Machine-learning estimates, not calculations

[ML-estimated HSE06] silicon, Cr_i interstitial beside a Sb atom occupying a Si site: binding energy (Fermi level at the valence band's top) = -0.36 eV
[ML-HSE06] 4H-SiC, Mg_Si-Sn_Si pair: pair binding energy (Mg_Si(-1) + Sn_Si(0) → Mg_Si–Sn_Si(-1)) = -0.02 eV
[surrogate HSE06] zinc-blende GaSb, first-neighbour pair formed by F occupying one Sb site and one Ca atom in place of a host Ga atom: neutral complex dissociation energy = 1.76 eV
[ML-predicted HSE06] wurtzite ZnO (P63mc), Al-on-Zn substitution paired with an interstitial K atom at nearest-neighbour distance: fixed-charge binding energy for Al_Zn(+1) + K_i(+1) → Al_Zn–K_i(+2) = -0.52 eV
[ML-estimated HSE06] In0.5Ga0.5As, with In and Ga in alternate (001) planes (the real alloy is mostly random), complex of one Si atom in place of a host Ga atom and the Mo_In substitutional defect at nearest-neighbour separation: binding energy of the +2 complex = -0.29 eV
[estimated HSE06] monoclinic ZrO2 (P21/c), substitutional Cu on the Zr site paired with an extra Cu atom between lattice sites at nearest-neighbour distance: binding energy associated with Cu_Zr(-3) + Cu_i(+1) → Cu_Zr–Cu_i(-2) = 1.59 eV
[ML-predicted HSE06] β-Ga2O3, F interstitial beside Mg in place of one Ga atom: energy gain upon Mg_Ga(0) + F_i(+1) → Mg_Ga–F_i(+1) = 0.86 eV
[ML-predicted HSE06] m-HfO2, N on O's site next to interstitial N: charge-conserving binding energy for N_O(0) + N_i(+2) → N_O–N_i(+2) = 2.49 eV
[ML-estimated HSE06] HfZrO4 (Pc), Ga atom occupying a Zr site next to an O_i interstitial, an ordered alloy: fixed-charge binding energy (q = -1) = 0.42 eV
[surrogate HSE06] litharge-type SnO, extra H atom between lattice sites adjacent to P substituting for Sn: binding energy at E_F = the conduction band's bottom = 1.2 eV
[ML-predicted HSE06] crystalline InGaZnO4, with Ga and Zn ordered in rows, nearest-neighbour configuration of a single W atom replacing Ga and Ge substituting for Ga: binding energy, neutral complex from neutral partners = -0.34 eV
[ML-estimated HSE06] theta-Al2O3, La_Al-V_O complex: binding energy with the Fermi level at the conduction band's bottom = 1.31 eV
[ML-predicted HSE06] bixbyite In2O3 (Ia-3), W at a site normally held by In and one S atom in place of a host O atom side by side: binding energy with pair and constituents neutral = -0.03 eV
[estimated HSE06] 2H-WSe2 (P63/mmc), interstitial Ni beside C substituting for W: binding energy (positive if they attract) (Fermi level at the conduction band's bottom) = 0.78 eV
[ML-estimated HSE06] zinc-blende InP, S on P's site next to interstitial C: association energy for S_P(+1) + C_i(-1) → S_P–C_i(0) = 0.64 eV
[estimated HSE06] argutite (GeO2), La substituting for Ge adjacent to a single F atom replacing O: complex binding energy for total charge 0 = 0.99 eV